Compound & Symmetry & Case & Functional & Formation enthalpy [eV] \\
\hline
BaYMn3Fe9Pd2 & P4/mmm & neutral Ba vacancy, Ba-rich & ML-r2SCAN meta-GGA & 2.23 \\